Output of a DFT surrogate for real and hypothetical materials (not first-principles results).

* C5H7Br3I2O [P21/c, #14]: ML-r²SCAN with spin–orbit coupling VB spin-splitting coefficient α 0.0000 eV Å
* BiInS [C2/m], at 300 K: ML-r²SCAN+rVV10 median mean free path of heat-carrying phonons 36.2 nm
* NaHo(SeO4)2 [P-1]: ML-r2SCAN S-wave velocity VS 2.52 km s⁻¹
* Ni2V3O8 [P1, #1]: ML-r²SCAN+U and HSE06 highest longitudinal piezoelectric charge constant d 7.9 pC/N
* Pd12AuCu3 [Pmmn, #59]: ML-r2SCAN spin polarization at the Fermi level -35 %
* V4C3Te [P63/mmc, #194]: ML-r2SCAN absorptive part of the interband relative permittivity at 1.25 eV 37.6
* InxGa1−xSb (x = 0.6875)/GaP1−xSbx (x = 0.9375) interface, (110) orientation, at the in-plane lattice constant of GaSb: ML-HSE06 with spin–orbit coupling estimated band gap of GaP0.0625Sb0.9375 0.498 eV
* Hf3GeO8 [I-42m], interstitial As: ML-r²SCAN, against HSE06's band edges depth ΔE of the deepest defect level from the closer of Ec and Ev 2.93 eV